- SiAlScOxNy glass (Si:Al:Sc = 53:38:9, O:N = 92:8): ML-r2SCAN meta-GGA (remark: a learned potential made the glass) formation energy per atom -2.9 eV/atom
- amorphous Sr35Si28Ta26Al11 oxide: ML-r2SCAN meta-GGA (remark: a learned potential made the glass) formation energy per atom -3.1 eV/atom
- amorphous Ga12Ge8Se80: ML-r2SCAN+D3 (remark: a learned potential made the glass) formation energy per atom -0.2 eV/atom
- SiScOxNy glass (Si:Sc = 81:19, O:N = 68:32): ML-r2SCAN meta-GGA (remark: a learned potential made the glass) formation energy per atom -2.4 eV/atom
- amorphous Ge17As24Ga44Te15: ML-r2SCAN+D3 (remark: a learned potential made the glass) formation energy per atom -0.2 eV/atom
- ScAlNbOxNy glass (Sc:Al:Nb = 46:31:23, O:N = 78:22): ML-r2SCAN meta-GGA (remark: a learned potential made the glass) formation energy per atom -2.7 eV/atom
- Mg0.73Si0.27O1.27 glass: ML-r2SCAN meta-GGA (remark: a learned potential made the glass) formation energy per atom -2.9 eV/atom
- amorphous As14Si17Ga7Se62: ML-r2SCAN+D3 (remark: a learned potential made the glass) formation energy per atom -0.3 eV/atom